1. AgSbTe5Y2 (Cmc21): ML-r2SCAN+rVV10 modulus of rigidity 20.4 GPa
2. Sc-Nb-Ni compound ScNbNi6 (P63/mmc): ML-r²SCAN modulus of rigidity 94 GPa